Estimated by a model fitted to DFT

Calculations on Cl on C's site next to O on C's site in 4H-SiC (P63mc) with estimated HSE06 yield a neutral complex dissociation energy of 1.25 eV.

With ML-HSE06, we obtain for the B_Hf-Cu_i complex in m-HfO2 a stabilization energy of the pair in B_Hf(-1) + Cu_i(-1) → B_Hf–Cu_i(-2) of 1.98 eV.